Surrogate-model predictions

crystal  symmetry  case  functional  result
HfZrO4  Pc  Ge in place of one Hf atom next to W replacing a Hf atom, an ordered alloy  ML-HSE06  charge-neutral pair binding energy 0.1 eV
diamond cubic Si  Fd-3m  1NN complex of a single P atom replacing Si with substitutional Ag on the Si site  estimated HSE06  complex binding energy, Ag_Si(0) + P_Si(+1) → Ag_Si–P_Si(+1) 0.68 eV
3C-SiC  F-43m  S substituting for C with the Cr_i defect as its nearest neighbour  ML-estimated HSE06  fixed-charge binding energy for S_C(+2) + Cr_i(0) → S_C–Cr_i(+2) 0.14 eV
wurtzite ZnO  -  B substituting for Zn next to Zr replacing a Zn atom  surrogate HSE06  binding energy (attraction positive) for B_Zn(+1) + Zr_Zn(+2) → B_Zn–Zr_Zn(+3) -0.61 eV
beta-Ga2O3  C2/m  nearest-neighbour pair of the V_Ga defect and the Y_Ga substitutional defect  surrogate HSE06  binding energy (positive if they attract) (Fermi level at the host's own trapped hole's level) -0.04 eV
monoclinic ZrO2  P21/c  extra, interstitial oxygen atom beside scandium on the zirconium site  estimated HSE06  association energy for Sc_Zr(-1) + O_i(+2) → Sc_Zr–O_i(+1) 0.83 eV
α-Al2O3  -  Nb replacing an Al atom next to W substituting for Al  ML-predicted HSE06  binding energy of the neutral pair 0.93 eV
α-quartz SiO2  -  F substituting for O directly beside S at a site normally held by O  ML-estimated HSE06  charge-neutral pair binding energy 0.53 eV